Approximate values: calculated results with some random noise added.

Density functional theory with approximate r2SCAN with HSE06 band edges puts the Schottky barrier height for holes for a CuAl2/SiGe(100) Schottky junction (remark: this method failed its lab check) at -0.12 eV.
Going by approximate r2SCAN+rVV10 with HSE06 band edges, the Schottky barrier height for holes for 1L-antimonene contacted by Ti2CCl2 (remark: this method failed a lab check: a barrier's change between two contacts, against spectra) should be 0.0 eV.
Applied to an AuZn(110)/monoclinic Ga2O3(100) stack (remark: this method failed a lab check: a barrier's change between two metals on one substrate), approximate r2SCAN+rVV10 with HSE06 band edges gives the Schottky barrier height for holes as about 4.24 eV.
For the Schottky barrier height for holes of a ScRh3/InAs(100) Schottky junction (remark: this method failed its lab check), approximate r2SCAN with HSE06 band edges yields 0.99 eV.
Approximate r2SCAN+rVV10 with HSE06 band edges | 1L-MoSi2N4 contacted by As(0001) (remark: this method failed a lab check: a barrier's change between two contacts, against spectra) | Schottky barrier height for holes | about 1.9 eV
For the band offset VBM(4H-SiC) − VBM(Zr0.6Ga0.4O1.8) of amorphous Zr0.6Ga0.4O1.8 on 4H-SiC (remark: a learned potential made the glass), approximate r2SCAN with hybrid band edges yields 1.93 eV.
For a Ti2AlN(0001)/cubic HfO2(111) stack (remark: this method failed a lab check: a barrier's change between two metals on one substrate), the Schottky barrier height for holes expected from approximate r2SCAN+rVV10 with HSE06 band edges is about 3.98 eV.
Approximate r2SCAN with HSE06 band edges predicts the Schottky barrier height for holes for an YSi/InP(110) Schottky junction (remark: this method failed a lab check: a barrier's change between two contacts on one III–V crystal; this method failed a lab check: a barrier's change between two nitrides or other such compounds on Si or Ge) to be about 1.04 eV.
Approximate r2SCAN+rVV10 with HSE06 band edges | P4/mmm MnAl(001) on I-42d ZnSnSb2(100) (remark: this method failed a lab check: a barrier's change between two metals on one substrate) | Schottky barrier height for holes | about 0.64 eV
The approximate r2SCAN with hybrid band edges band offset VBM(GaSb) − VBM(Ga2O3) for amorphous Ga2O3 on GaSb (remark: a learned potential made the glass; this method failed its lab check) is about 4.35 eV.
Method: approximate r2SCAN+rVV10 with HSE06 band edges; property: Schottky barrier height for holes; structure: a ScS(100)/ScN(100) stack (remark: this method failed a lab check: a barrier's change between two metals on one substrate); value: about 0.9 eV.
What does approximate r2SCAN with HSE06 band edges give for the Schottky barrier height for holes of a VP/Si(111) Schottky junction (remark: this method failed its lab check)? 0.62 eV.
